Compound & Method & Remark & n-SBH [eV] \\
\hline
Fddd TiGe2(111) on P21/c HfO2(10-1) & ML-r2SCAN+rVV10 with HSE06 band edges & this method failed a lab check & 2.0 \\
cubic YMg(111)/orthorhombic Ag2SeO4(111) & ML-r2SCAN+rVV10 with HSE06 band edges & this method failed a lab check & -0.1 \\
P63/m Ti3Se4(10-10) on Fm-3m CaO(100) & ML-r2SCAN+rVV10 with HSE06 band edges & this method failed a lab check & 1.3 \\
orthorhombic Mo2C(101)/trigonal SrGeTeO6(0001) & ML-r2SCAN+rVV10 with HSE06 band edges & this method failed a lab check & 0.4 \\